# Predictions of a model fitted to DFT for known or invented materials (not calculations)

We ran ML-r2SCAN meta-GGA on Ti2Ta2O9 (C2/m) (at 300 K) and found that its isotopically pure lattice thermal conductivity is 6.2 W m⁻¹ K⁻¹.

We ran ML-r2SCAN meta-GGA on HfAlYCaO6 (P-1) (at 300 K) and found that its isotopically pure lattice thermal conductivity is 4.7 W m⁻¹ K⁻¹.

When Rb12Zr3Te12Pb6Se8 (P42/nmc) (at 300 K) is calculated with ML-r2SCAN+rVV10, the isotopically pure lattice thermal conductivity is 0.41 W m⁻¹ K⁻¹.

When C20H14 (P2_1) (temperature: 300) is calculated with ML-r2SCAN+rVV10, the direction-averaged phonon thermal conductivity of the isotopically pure crystal at room temperature from the Boltzmann transport equation with r2SCAN is 1.72 W m⁻¹ K⁻¹.

When Fe11Sc3Mg11O28 (P-4) (at 300 K) is calculated with ML-r2SCAN+U, the isotopically pure lattice thermal conductivity is 10.2 W m⁻¹ K⁻¹.

When V2CuSrLi2O8 (C2/c) (at 300 K) is calculated with ML-r2SCAN meta-GGA, the isotopically pure lattice thermal conductivity is 2.61 W m⁻¹ K⁻¹.

We ran ML-r2SCAN meta-GGA on BiCd2NbO6 (R3) (at 300 K) and found that its isotopically pure lattice thermal conductivity is 1.96 W m⁻¹ K⁻¹.

We ran ML-r2SCAN meta-GGA on K3Na3Mo2N2O6 (P3) (at 300 K) and found that its isotopically pure lattice thermal conductivity is 1.14 W m⁻¹ K⁻¹.

We ran ML-r2SCAN meta-GGA on Ba5Zn2Sc4O12F2 (C2/c) (at 300 K) and found that its isotopically pure lattice thermal conductivity is 2.02 W m⁻¹ K⁻¹.

When CrPtSO6 (P4_2nm) (at 300 K) is calculated with ML-r2SCAN meta-GGA, the isotopically pure lattice thermal conductivity is 21.2 W m⁻¹ K⁻¹.

When GaMnF5 (C2/c) (at 300 K) is calculated with ML-r2SCAN+U, the isotopically pure lattice thermal conductivity is 2.18 W m⁻¹ K⁻¹.

When ZnYO3 (P6_3cm) (at 300 K) is calculated with ML-r2SCAN+U, the isotopically pure lattice thermal conductivity is 6.5 W m⁻¹ K⁻¹.

We ran ML-r2SCAN meta-GGA on CdRb2Cs2P2 (R-3m) (at 300 K) and found that its isotopically pure lattice thermal conductivity is 0.72 W m⁻¹ K⁻¹.

We ran ML-r2SCAN meta-GGA on AlZr2O5 (C2/m) and found that its direction-averaged phonon thermal conductivity of the isotopically pure crystal at room temperature from the Boltzmann transport equation with r2SCAN is 8.5 W m⁻¹ K⁻¹.

We ran ML-r2SCAN+rVV10 on ZnIn2SnP4 (P1) and found that its direction-averaged phonon thermal conductivity of the isotopically pure crystal at room temperature from the Boltzmann transport equation with r2SCAN is 35 W m⁻¹ K⁻¹.

We ran ML-r2SCAN+U on Mn2MgSb4O12 (P1) (at 300 K) and found that its isotopically pure lattice thermal conductivity is 3.06 W m⁻¹ K⁻¹.

We ran ML-r2SCAN meta-GGA on SnLa3S6 (Cm) and found that its direction-averaged phonon thermal conductivity of the isotopically pure crystal at room temperature from the Boltzmann transport equation with r2SCAN is 1.31 W m⁻¹ K⁻¹.

We ran ML-r2SCAN+rVV10 on ZnTmCsS3 (Cmcm) (at 300 K) and found that its isotopically pure lattice thermal conductivity is 2.44 W m⁻¹ K⁻¹.

When AlTi2SrSi5N11 (C2) is calculated with ML-r2SCAN+rVV10, the direction-averaged phonon thermal conductivity of the isotopically pure crystal at room temperature from the Boltzmann transport equation with r2SCAN is 9.9 W m⁻¹ K⁻¹.

When BiErSr2O6 (P2_1/c) (temperature: 300) is calculated with ML-r2SCAN+D4, the direction-averaged phonon thermal conductivity of the isotopically pure crystal at room temperature from the Boltzmann transport equation with r2SCAN is 3.5 W m⁻¹ K⁻¹.

When Sr2SBr2 (P-3m1) is calculated with ML-r2SCAN+rVV10, the direction-averaged phonon thermal conductivity of the isotopically pure crystal at room temperature from the Boltzmann transport equation with r2SCAN is 2.62 W m⁻¹ K⁻¹.

When MnNa2Se2 (Ibam) (at 300 K) is calculated with ML-r2SCAN+rVV10, the isotopically pure lattice thermal conductivity is 1.52 W m⁻¹ K⁻¹.

We ran ML-r2SCAN+rVV10 on CsRb5Tl2Br3Cl6 (Cc) (at 300 K) and found that its isotopically pure lattice thermal conductivity is 0.33 W m⁻¹ K⁻¹.

When BaCa3O4 (Pm) is calculated with ML-r2SCAN meta-GGA, the direction-averaged phonon thermal conductivity of the isotopically pure crystal at room temperature from the Boltzmann transport equation with r2SCAN is 3.8 W m⁻¹ K⁻¹.